# Approximate values from a learned model for possibly hypothetical materials (not simulated directly)

Sb₁₆Te₃ (space group R3̄m)
functional: ML-r2SCAN+rVV10
bulk elastic modulus: 37.9 GPa

BePd₂Ti (space group P4/mmm)
functional: ML-r2SCAN
bulk elastic modulus: 172 GPa

LaSe₃Zr (space group P3̄m1)
functional: ML-r2SCAN+rVV10
bulk elastic modulus: 41.7 GPa

Bi₁₁EuFO₂₉S₆ (space group P1)
functional: ML-r2SCAN+U
bulk elastic modulus: 50.6 GPa

Ag₈Ca₃Zn₃ (space group Immm)
functional: ML-r2SCAN
bulk elastic modulus: 66 GPa

CoLa₂SrY (space group P4̄m2)
functional: ML-r2SCAN
bulk elastic modulus: 27.5 GPa

HfPtYZn (space group R3m)
functional: ML-r2SCAN
bulk elastic modulus: 105 GPa

IrY₂ (space group Pnma)
functional: ML-r2SCAN
bulk elastic modulus: 80 GPa